Calculated results with some random noise added

| Compound | Space group | Case | Functional | Remark | Result |
|---|---|---|---|---|---|
| bixbyite Sc2O3 | - | interstitial arsenic diffusion, +5 charge state | approximate hybrid DFT (HSE06) | r2SCAN's barrier changed by -0.57 eV from the smaller supercell to the larger, so it may not be converged in the cell's size | migration barrier for 3D percolation 1.34 eV |
| Al2O3 | R-3c | Fe migration by the vacancy mechanism, corundum, on Al's site, paired with a vacancy of Al, charge -3, unpaired electrons: 5 | approximate hybrid DFT (HSE06) | 1 of the search's elastic bands or relaxations gave no result, which could hide a lower path | migration barrier for 3D percolation 1.95 eV |
| tetragonal SnO | - | interstitial zirconium diffusion, +2 charge state | approximate DFT (r2SCAN) | In r2SCAN a form with the displaced host atom further from the guest, or the host further rearranged, lies up to 0.6 eV below the lowest compact form; The lowest form's or the saddle's largest moves, in the smaller cell and then in HSE06, add up to over 0.8 Å, so HSE06's value is less sure | Em in the (0 0 1) plane 1.71 eV |
| diamond-cubic Si | - | interstitial potassium diffusion, +1 charge state | approximate DFT (r2SCAN) | - | migration barrier for 3D percolation 1.65 eV |